Estimated by a model fitted to DFT

ML-HSE gives In incorporated on the Hf sublattice neighboring a Hf vacancy defect (In_{Hf}–Vac_{Hf}) in HfO2 [Pca21] (remark: shallow levels aren't counted) a transition level above valence band (-2/-3) of 2.02 eV.

surrogate HSE predicts that S incorporated on the Si sublattice neighboring interstitial Cl (S_{Si}–Cl_{i}) in 4H-SiC [P63mc] has a binding energy (positive if they attract) (S_Si(0) + Cl_i(-1) → S_Si–Cl_i(-1)) of 1.38 eV.

ML-estimated HSE predicts that interstitial Cl neighboring interstitial Cr (Cl_{i}–Cr_{i}) in corundum (Al2O3) has a binding energy (positive if they attract) (Cl_i(0) + Cr_i(+1) → Cl_i–Cr_i(+1)) of 1.12 eV.

estimated HSE predicts that Ta incorporated on the Zr sublattice neighboring interstitial Ni (Ta_{Zr}–Ni_{i}) in baddeleyite (ZrO2) has a binding energy (positive if they attract) (Ta_Zr(+1) + Ni_i(+3) → Ta_Zr–Ni_i(+4)) of -0.53 eV.

estimated HSE gives Ga incorporated on the In sublattice neighboring interstitial Cu (Ga_{In}–Cu_{i}) in bixbyite In2O3 [Ia-3] a binding energy (positive if they attract) (Ga_In(0) + Cu_i(+2) → Ga_In–Cu_i(+2)) of 0.46 eV.

ML-estimated HSE gives interstitial F neighboring interstitial N (F_{i}–N_{i}) in Si a binding energy (positive if they attract) (Fermi level at mid-gap) of 1.86 eV.